Estimates from a network trained on simulations for materials that may not exist.

(NH<sub>4</sub>)<sub>2</sub>Zn(NH<sub>3</sub>)<sub>2</sub>(C<sub>2</sub>O<sub>4</sub>)Cl<sub>2</sub> (space group P-1)
functional: ML-r²SCAN+rVV10
formation energy per atom: -0.81 eV per atom